Estimates for ideal, clean interfaces

surrogate r²SCAN+rVV10 predicts that Fm$\bar{3}$m PtSn$_2$(111) grown on P$\bar{4}$m2 AlGaAs$_2$(001) [zincblende (100)] (remark: this method failed a lab check: work of separation) has an interfacial work of separation of 1.03 J m⁻².

surrogate r²SCAN+rVV10 gives Pnma PdGe(111) on Fm-3m PaN(100) an interfacial work of separation of 2.45 J m⁻².

surrogate r²SCAN+rVV10 gives P6/mmm LaCu2(0001) on Fm-3m TaC(100) an interfacial work of separation of 2.33 J m⁻².

surrogate r²SCAN+rVV10 predicts that P$\bar{3}$m1 SrMg$_2$As$_2$(10$\bar{1}$1) grown on P4/nmm AcOCl(001) has an interfacial work of separation of 0.41 J m⁻².

surrogate r²SCAN+rVV10 predicts that P6$_3$/mmc Co(10$\bar{1}$0) grown on P4/mmm CoPt(001) has an interfacial work of separation of 4.41 J m⁻².

surrogate r²SCAN+rVV10 gives P42/mnm CrO2(100) on I4/mmm NbPd3(101) an interfacial work of separation of 3.59 J m⁻².

surrogate r²SCAN+rVV10 gives P-6m2 TaN(10-10) on Fd-3m Si(100) (remark: this method failed a lab check: work of separation) an interfacial work of separation of 1.73 J m⁻².

surrogate r²SCAN+rVV10 gives Cmcm Pd$_3$S(001) grown on P6$_3$/mmc MoS$_2$(0001) (remark: this method failed a lab check: work of separation) an interfacial work of separation of 1.06 J m⁻².

surrogate r²SCAN+rVV10 gives R$\bar{3}$m Y$_2$C(0001) grown on Cmcm TaB(001) an interfacial work of separation of 2.68 J m⁻².

surrogate r²SCAN+rVV10 gives Fd$\bar{3}$m Bi$_2$Ru$_2$O$_7$(111) grown on P$\bar{3}$m1 PtTe$_2$(0001) an interfacial work of separation of 0.59 J m⁻².

surrogate r²SCAN+rVV10 predicts that P6$_3$/mmc Ru(10$\bar{1}$1) grown on Cmcm HfSi$_2$(010) has an interfacial work of separation of 5.44 J m⁻².

surrogate r²SCAN+rVV10 gives Pm$\bar{3}$m YZn(100) grown on P6/mmm LaGa$_2$(10$\bar{1}$1) an interfacial work of separation of 2.08 J m⁻².

surrogate r²SCAN+rVV10 gives P6$_3$/mmc PtSn(10$\bar{1}$0) grown on I$\bar{4}$2d ZnCN$_2$(110) (remark: this method failed a lab check: work of separation) an interfacial work of separation of 0.53 J m⁻².

surrogate r²SCAN+rVV10 gives F$\bar{4}$3m AlAs(110) grown on I4/mmm Sr$_4$P$_2$O(001) an interfacial work of separation of 0.65 J m⁻².

surrogate r²SCAN+rVV10 gives Pd(001) on LiCl(001) (rock salt structure) (remark: this method failed a lab check: a work of adhesion's change between two substrates) an interfacial work of separation of 0.61 J m⁻².

surrogate r²SCAN+rVV10 predicts that P6/mmm TaB2(10-12) on I-42d CdSnAs2(100) (remark: this method failed a lab check: work of separation) has an interfacial work of separation of 2.05 J m⁻².